# Surrogate-model predictions for materials that may not exist

Q: What does ML-PBEsol+U give for tetragonal gadolinium orthoniobate (I4₁/amd, tetragonal) (remark: without LO-TO splitting)?
A: The highest phonon wavenumber at q = 0 (without LO–TO splitting) is 869 cm^-1.

Q: What does ML-r2SCAN give for monoclinic NaBi(CO₃)₂ (C2/c, monoclinic) (remark: without LO-TO splitting)?
A: The highest phonon wavenumber at q = 0 (without LO–TO splitting) is 1540 cm^-1.

Q: What does ML-r2SCAN give for orthorhombic TlBaVO₄ (Pnma, orthorhombic) (remark: without LO-TO splitting)?
A: The highest phonon wavenumber at q = 0 (without LO–TO splitting) is 876 cm^-1.

Task: estimate the ML-r2SCAN result for orthorhombic Cd₃BeTe₄ (Pmn2₁, orthorhombic) (remark: without LO-TO splitting).
Answer: highest phonon wavenumber at q = 0 (without LO–TO splitting) 413 cm^-1

Q: What does ML-r2SCAN give for tetragonal HoAsSe₄ (I4₁/acd, tetragonal) (remark: without LO-TO splitting)?
A: The highest phonon wavenumber at q = 0 (without LO–TO splitting) is 298 cm^-1.

Q: What does ML-r2SCAN+rVV10 give for monoclinic C₇H₇NiN₇O (Cc, monoclinic) (remark: without LO-TO splitting)?
A: The highest phonon wavenumber at q = 0 (without LO–TO splitting) is 3422 cm^-1.

Task: estimate the ML-r2SCAN+rVV10 result for cubic GaTc₂SbAs₈ (I4̄3m, cubic) (remark: without LO-TO splitting).
Answer: highest phonon wavenumber at q = 0 (without LO–TO splitting) 288 cm^-1

Q: What does ML-r2SCAN+rVV10 give for trigonal NbVF₁₀ (P31m, trigonal) (remark: without LO-TO splitting)?
A: The highest phonon wavenumber at q = 0 (without LO–TO splitting) is 850 cm^-1.

Q: What does ML-r2SCAN give for monoclinic Ca₂TiSe₄ (P2/c, monoclinic) (remark: without LO-TO splitting)?
A: The highest phonon wavenumber at q = 0 (without LO–TO splitting) is 287 cm^-1.

Task: estimate the ML-r2SCAN result for monoclinic Pb₂GdAl₃O₈ (Cm, monoclinic) (remark: without LO-TO splitting).
Answer: highest phonon wavenumber at q = 0 (without LO–TO splitting) 875 cm^-1

Task: estimate the ML-r2SCAN result for trigonal lithium strontium orthosilicate (P3₁21, trigonal) (remark: without LO-TO splitting).
Answer: highest phonon wavenumber at q = 0 (without LO–TO splitting) 942 cm^-1

Q: What does ML-r2SCAN give for monoclinic K₄Ga₃Ti₃Nb₅Se₂₅ (Cm, monoclinic) (remark: without LO-TO splitting)?
A: The highest phonon wavenumber at q = 0 (without LO–TO splitting) is 354 cm^-1.

Task: estimate the ML-r2SCAN result for Mo2SN2OF2 (I-42m) (remark: without LO-TO splitting).
Answer: highest phonon wavenumber at q = 0 (without LO–TO splitting) 1068 cm^-1

Q: What does ML-r2SCAN give for AlSnSbO6 (P-31c) (remark: without LO-TO splitting)?
A: The highest phonon wavenumber at q = 0 (without LO–TO splitting) is 774 cm^-1.

Task: estimate the ML-r2SCAN result for orthorhombic V₂WO₈ (Cmm2, orthorhombic) (remark: without LO-TO splitting).
Answer: highest phonon wavenumber at q = 0 (without LO–TO splitting) 1025 cm^-1

Q: What does ML-r2SCAN give for hexagonal tungsten mononitride (P6₃/mmc, hexagonal) (remark: without LO-TO splitting)?
A: The highest phonon wavenumber at q = 0 (without LO–TO splitting) is 600 cm^-1.

Q: What does ML-r2SCAN+U give for orthorhombic FeCoPdO₄ (Imma, orthorhombic) (remark: without LO-TO splitting)?
A: The highest phonon wavenumber at q = 0 (without LO–TO splitting) is 646 cm^-1.

Task: estimate the ML-HSEsol result for monoclinic La₂InTa₂NbO₁₂ (C2/c, monoclinic) (remark: without LO-TO splitting).
Answer: highest phonon wavenumber at q = 0 (without LO–TO splitting) 851 cm^-1

Q: What does ML-r2SCAN give for orthorhombic NpPNb₂O₁₀ (Fddd, orthorhombic) (remark: without LO-TO splitting)?
A: The highest phonon wavenumber at q = 0 (without LO–TO splitting) is 1076 cm^-1.

Task: estimate the ML-r2SCAN result for tetragonal CrRhPt₂ (P4/mmm, tetragonal) (remark: without LO-TO splitting).
Answer: highest phonon wavenumber at q = 0 (without LO–TO splitting) 221 cm^-1

Task: estimate the ML-r2SCAN+rVV10 result for orthorhombic Tl₃NpTe₄ (Cmmm, orthorhombic) (remark: without LO-TO splitting).
Answer: highest phonon wavenumber at q = 0 (without LO–TO splitting) 139 cm^-1

Task: estimate the ML-r2SCAN result for MgSe (Cmcm) (remark: without LO-TO splitting).
Answer: highest phonon wavenumber at q = 0 (without LO–TO splitting) 304 cm^-1

Q: What does ML-r2SCAN give for CsLiSe (P63/mcm) (remark: without LO-TO splitting)?
A: The highest phonon wavenumber at q = 0 (without LO–TO splitting) is 381 cm^-1.

Task: estimate the ML-r2SCAN+rVV10 result for Cs2TePb2Se2 (P21/c) (remark: without LO-TO splitting).
Answer: highest phonon wavenumber at q = 0 (without LO–TO splitting) 168 cm^-1

Task: estimate the ML-r2SCAN result for orthorhombic KNiPuS₃ (Cmcm, orthorhombic) (remark: without LO-TO splitting).
Answer: highest phonon wavenumber at q = 0 (without LO–TO splitting) 331 cm^-1

Task: estimate the ML-r2SCAN result for trigonal HfNb₂C₃ (P3̄m1, trigonal) (remark: without LO-TO splitting).
Answer: highest phonon wavenumber at q = 0 (without LO–TO splitting) 677 cm^-1

Q: What does ML-HSEsol give for tetragonal In₄SiTe₄ (I4̄, tetragonal) (remark: without LO-TO splitting)?
A: The highest phonon wavenumber at q = 0 (without LO–TO splitting) is 388 cm^-1.

Task: estimate the ML-r2SCAN+U result for orthorhombic TiV₉O₁₆ (Cccm, orthorhombic) (remark: without LO-TO splitting).
Answer: highest phonon wavenumber at q = 0 (without LO–TO splitting) 717 cm^-1

Q: What does ML-r2SCAN+rVV10 give for InOF (Pmmn) (remark: without LO-TO splitting)?
A: The highest phonon wavenumber at q = 0 (without LO–TO splitting) is 634 cm^-1.

Task: estimate the ML-r2SCAN result for monoclinic LiGa₂RuO₆ (P2₁/c, monoclinic) (remark: without LO-TO splitting).
Answer: highest phonon wavenumber at q = 0 (without LO–TO splitting) 761 cm^-1

Q: What does ML-PBE0 give for monoclinic KHfF₅ (P2₁/c, monoclinic) (remark: without LO-TO splitting)?
A: The highest phonon wavenumber at q = 0 (without LO–TO splitting) is 613 cm^-1.

Task: estimate the ML-r2SCAN result for rhombohedral La₂BiGaO₆ (R3̄, rhombohedral) (remark: without LO-TO splitting).
Answer: highest phonon wavenumber at q = 0 (without LO–TO splitting) 619 cm^-1